Estimates, from a fitted model

For each compound: ML-estimated electron affinity EA [eV]; ML-estimated volume per atom [Å³]; ML-estimated E_g [eV]; ML-estimated modulus of rigidity [GPa]
TlGeSbTe5: 4.7, 32, 0.35, 10.8
Zn0.6Sn1.4N2: 4.4, 13.4, 1.44, 78
Cs5Zn4Sn5H4S17N: 3.2, 27, 2.63, 11.6
Er1.94Ho0.06S3: 4.0, 23, 2.61, 35.8
MoN2: 4.4, 9.7, 1.54, 186
Br2O5: 3.9, 15.9, 3.85, 11.4
CH5N2SnBr0.75Cl2.25: 3.5, 15.8, 3.16, 6.0
Ca3Ga2Sb4: 3.5, 29, 0.58, 23.9